{"formula": "Amm2 KNbO3(010) on R3m InGaZnO4(11-20)", "xc": "ML-r²SCAN+rVV10 with HSE06 band edges", "valence band discontinuity ΔEv (positive if higher in the film) [eV]": -0.62}
{"formula": "Si(110) on a CaNb2O6(010) substrate", "xc": "ML-r²SCAN+rVV10 with HSE06 band edges", "valence band discontinuity ΔEv (positive if higher in the film) [eV]": 4.26}
{"formula": "BiI3(01-12) on an orthorhombic BaTiO3(100) substrate", "xc": "ML-r²SCAN+rVV10 with HSE06 band edges", "valence band discontinuity ΔEv (positive if higher in the film) [eV]": 1.75}
{"formula": "CuScS2(11-20) on an InSe(0001) (P63/mmc) substrate", "xc": "ML-r²SCAN+rVV10 with HSE06 band edges", "valence band discontinuity ΔEv (positive if higher in the film) [eV]": 0.57}